Machine-learning estimates, not calculations

With ML-estimated r²SCAN+rVV10, we obtain for W$_5$Si$_3$(100) on YVO$_4$(110) (remark: this method failed a lab check: work of separation) a separation work of 1.24 J/m2. With ML-estimated r²SCAN+rVV10, we obtain for Pb(100) on Ge(111) (remark: this method failed a lab check: work of separation) a separation work of 1.33 J/m2. With ML-estimated r²SCAN+rVV10, we obtain for Pt$_2$Si(112) on NbP(101) a separation work of 2.84 J/m2. With ML-estimated r²SCAN+rVV10, we obtain for Ti(10$\bar{1}$0) on hexagonal Si$_3$N$_4$(10$\bar{1}$0) (remark: this method failed a lab check: work of separation) a separation work of 4.06 J/m2. Calculations on Pa-3 PdSb2(100) on Fm-3m NdTe(100) with ML-estimated r²SCAN+rVV10 yield a separation work of 1.26 J/m2. Calculations on I4/mmm Ba4As2O(001) on Fm-3m PbTe(100) with ML-estimated r²SCAN+rVV10 yield a separation work of 0.75 J/m2. Calculations on WC(10$\bar{1}$0) on ZrB$_2$(10$\bar{1}$1) with ML-estimated r²SCAN+rVV10 yield a separation work of 4.26 J/m2. With ML-estimated r²SCAN+rVV10, we obtain for I4/mmm Na2HgO2(001) on P4/mmm K2PtCl4(001) a separation work of 0.26 J/m2. Calculations on Pm-3m Ti3AlN(111) on Fm-3m Al(110) with ML-estimated r²SCAN+rVV10 yield a separation work of 2.94 J/m2. Calculations on Sc$_2$C(0001) on ScPt$_3$(110) with ML-estimated r²SCAN+rVV10 yield a separation work of 4.52 J/m2. With ML-estimated r²SCAN+rVV10, we obtain for RuAl(110) on ZrTe(10$\bar{1}$0) a separation work of 1.52 J/m2. Calculations on a Fe(110) coating on Zr-terminated SrZrO$_3$(010) with ML-estimated r²SCAN+rVV10 (remark: this method failed a lab check: a work of adhesion's change between two substrates) yield an ideal work of separation (W$_{sep}$) of 1.71 J/m2. Calculations on I4/mmm In(101) on Cc Ga2S3(010) with ML-estimated r²SCAN+rVV10 (remark: this method failed a lab check: work of separation) yield a separation work of 0.62 J/m2. Calculations on NiAl(110) on Nb$_6$C$_5$(11$\bar{1}$) with ML-estimated r²SCAN+rVV10 yield a separation work of 2.93 J/m2. With ML-estimated r²SCAN+rVV10, we obtain for Rh(100) on TaTe$_4$(110) a separation work of 2.28 J/m2. With ML-estimated r²SCAN+rVV10, we obtain for LaZn$_5$(11$\bar{2}$1) on Ag$_2$SiO$_3$(010) (remark: this method failed a lab check: work of separation) a separation work of 2.59 J/m2. Calculations on Nb(110) on Sr-ended SrVO3(001) (cubic perovskite structure) with ML-estimated r²SCAN+rVV10 (remark: this method has passed no lab check, and failed one on pairs that react) yield an ideal work of separation (W$_{sep}$) of 1.76 J/m2. With ML-estimated r²SCAN+rVV10, we obtain for a CoAl(110) coating on MgF$_2$(100) (remark: this method failed a lab check: a work of adhesion's change between two substrates) an ideal work of separation (W$_{sep}$) of 0.4 J/m2. With ML-estimated r²SCAN+rVV10, we obtain for YCo$_5$(11$\bar{2}$1) on LuRh$_2$(111) a separation work of 3.78 J/m2. Calculations on Pt$_6$Si$_5$(001) on Sb$_2$Te$_2$Se(0001) with ML-estimated r²SCAN+rVV10 (remark: this method failed a lab check: work of separation) yield a separation work of 1 J/m2. Calculations on YGe(010) on Ni$_3$Sn$_4$(100) with ML-estimated r²SCAN+rVV10 yield a separation work of 2.57 J/m2. Calculations on Fd-3m LiGa(100) on R-3c Zr3O(11-23) with ML-estimated r²SCAN+rVV10 yield a separation work of 2.61 J/m2. With ML-estimated r²SCAN+rVV10, we obtain for CrB$_4$(101) on Tb(10$\bar{1}$0) a separation work of 3.79 J/m2. Calculations on R-3 Mo3Te4(10-11) on R-3m Sb2Te2Se(0001) with ML-estimated r²SCAN+rVV10 (remark: this method failed a lab check: work of separation) yield a separation work of 0.28 J/m2.